Surrogate-model predictions

ML-predicted r2SCAN run on germanium, Te substituting Ge and migrating via a Ge vacancy, q = -1 finished: migration barrier = 1.16 eV
ML-predicted HSE06 run on bixbyite In2O3, Cu at an interstitial site immediately neighbouring Re substituting for In (remark: shallow levels aren't counted) finished: position of the +3/+2 level above the VBM = 1.84 eV
ML-estimated HSE06 run on α-quartz GeO2 (P3121), complex of Ti at a Ge site and a C interstitial (remark: shallow levels aren't counted) finished: CBM-referenced depth of ε(0/-2) = 0.53 eV
ML-HSE06 run on Hf0.5Zr0.5O2 in hafnia's polar orthorhombic form, with Hf and Zr in alternate (001) planes, complex of a P_Hf substitution and S replacing an O atom finished: energy gain upon P_Hf(-3) + S_O(0) → P_Hf–S_O(-3) = 1.26 eV
ML-estimated r2SCAN run on Si2N2O (Cmc21), diffusing Ru interstitials, q = +2, orthorhombic finished: migration barrier = 0.92 eV
ML-r2SCAN run on AlN (P63mc), K migration by the vacancy mechanism, wurtzite, on Al's site, paired with a vacancy of Al, charge -5 finished: migration barrier = 2.77 eV
ML-predicted HSE06 run on InGaZnO4 (P2/m), W on Zn's site next to interstitial N, an ordered alloy finished: binding energy of the pair in charge state +2 = 1.74 eV
ML-estimated HSE06 run on 4H-SiC, F_C substitution paired with a Zn_Si substitution (remark: shallow levels aren't counted) finished: location of ε(+1/-1) above the valence band edge = 1.96 eV